Estimated by a model fitted to DFT

formula	method	interface separation energy [J/m2]
Zr2Si(001) covered by WP2(010)	estimated r2SCAN+rVV10	3.73